Mg₃Al₂Ge₃O₁₂ is characterized by a room-temperature ML-estimated C44 of 81 GPa.
Likewise, RbScF4 possesses an ML-estimated elastic constant C44 of 17.4 GPa.
Chapter 3 focuses on Nb₀.₀₆Sr₀.₉₄, with an ML-estimated elastic constant C44 of 9.4 GPa.
For Cu₀.₀₄Rh₀.₅Pd₀.₅Te₂ (#164): ML-estimated C_44 ≈ 19 gigapascals
Key facts about NaHg₃I₇
• ML-estimated elastic stiffness constant C44: 6.8 GPa